Properties predicted by machine learning for real and hypothetical materials (not simulated directly).

We ran ML-r2SCAN on amorphous Al49Bi48Ca3 oxide (remark: a learned potential made the glass) and found that its static dielectric constant ε0 is 17.

We ran ML-r2SCAN on Y4VIrAuO12 (Cm) and found that its formation energy from the elements is -2.7 eV/atom.